{"formula": "V₃Ag₂AsS₆", "sg": "Cm", "xc": "ML-DFT (r2SCAN)", "plasma frequency ω_p [eV]": 0.85}
{"formula": "NbTiZrB₆", "sg": "P2/m", "xc": "ML-DFT (r2SCAN)", "electron-phonon resistivity at 300 K [μΩ-cm]": 9.0}
{"formula": "Cs(110) deposited on ZnAl₂O₄(110)", "xc": "ML-r2SCAN+rVV10 with HSE06 band edges", "remark": "this method failed a lab check", "φ_Bn [eV]": 1.38}
{"formula": "Pt₃Mo", "sg": "P6₃/mmc", "case": "V_{Mo}×, in the molybdenum-rich limit", "xc": "ML-DFT (r2SCAN)", "E_form [eV]": 1.13}